Estimated by a model fitted to DFT

monoclinic hafnium(IV) oxide, Beᵢ–Niᵢ center; ML-HSE06; binding energy (positive if they attract) (Be_i(+2) + Ni_i(0) → Be_i–Ni_i(+2)): 0.36 eV